Surrogate-model predictions

formula & symmetry & system & method & remark & result \\
\hline
zinc-blende GaSb & F-43m & Ti on Ga's site next to a vacancy of Sb & estimated HSE06 & shallow levels aren't counted & ε(0/+2) − E$_v$ 0.12 eV \\
tetragonal SrTiO$_3$ & - & $\mathrm{N_{O}}$–$\mathrm{Sr_{Ti}}$ pair & ML-predicted HSE06 & - & pairing energy for ($\mathrm{N_{O}}$–$\mathrm{Sr_{Ti}}$)$^{-3}$ formed from $\mathrm{N_{O}}^{-1}$ + $\mathrm{Sr_{Ti}}^{-2}$ (> 0 is attractive) -0.38 eV \\
Cu2O & Pn-3m & Lu on Cu's site next to Zr on Cu's site & ML-HSE06 & shallow levels aren't counted & ε(+2/+3) − E$_v$ 0.56 eV \\
cubic diamond (C) & - & $\mathrm{F_{C}}$–$\mathrm{N_{i}}$ pair & estimated HSE06 & - & pairing energy for ($\mathrm{F_{C}}$–$\mathrm{N_{i}}$)$^{+1}$ formed from $\mathrm{F_{C}}^{+1}$ + $\mathrm{N_{i}}^{0}$ (> 0 is attractive) 5.42 eV \\